Estimated by a model fitted to DFT

Within ML-predicted hybrid DFT (HSE06), B on Ge's site next to F on Ge's site in diamond-cubic Ge [Fd-3m] is found to have a binding energy (positive if they attract) (B_Ge(-1) + F_Ge(+1) → B_Ge–F_Ge(0)) of 0.45 eV.